Estimates, from a fitted model

Columns: ML-estimated Debye temperature [K]; ML-estimated formation enthalpy [eV/atom]; ML-estimated shear modulus [GPa]; ML-estimated mean atomic volume [Å³ per atom]
P0.75Sb0.25: 270 -0.03 25.2 21.7
Sr4.95Ba0.05Ag2O8: 370 -2.18 49.2 15.17
Ba2MgTe0.6Mo0.4O6: 450 -2.72 75 13.46
Nb10FeGeB9: 640 -0.70 174 11.93
P2Pt2Zr: 260 -0.94 52 15.58
Ir0.58Nb0.3384O0.0216Se2: 200 -0.58 26.5 20.9
V2Al0.2Sc0.8C: 530 -0.53 89 13.04
La6SbZn23: 280 -0.38 35.8 19.84